Surrogate-model predictions

At the estimated r2SCAN+rVV10 level, the YNiBi(100)/ScAuSn(100) interface shows a work of separation (WoS) of 3.05 J/m². At the estimated r2SCAN+rVV10 level, P-3m1 HfTe2(0001) on Fm-3m ZrB12(111) shows a work of separation (WoS) of 0.5 J/m². At the estimated r2SCAN+rVV10 level, P63/mmc PtSn(10-10) on Pnma Ni2Si(101) shows a work of separation (WoS) of 2.38 J/m². At the estimated r2SCAN+rVV10 level, the scandium digermanide (010)/aluminum(110) interface shows a work of separation (WoS) of 2.15 J/m². According to estimated r2SCAN+rVV10, Pnma NiSi(111) on Fd-3m Si(111) (remark: this method failed a lab check: work of separation) has a work of separation (WoS) of 3.06 J/m². According to estimated r2SCAN+rVV10, Fm-3m Ir2P(111) on R-3m NaInSe2(10-11) (remark: this method failed a lab check: work of separation) has a work of separation (WoS) of 1.32 J/m². At the estimated r2SCAN+rVV10 level, the nickel ditelluride (0001)/TbMg(100) interface shows a work of separation (WoS) of 2.66 J/m². According to estimated r2SCAN+rVV10, the Ti3InN(100)/barium hydride iodide (001) interface (remark: this method failed a lab check: work of separation) has a work of separation (WoS) of 0.43 J/m².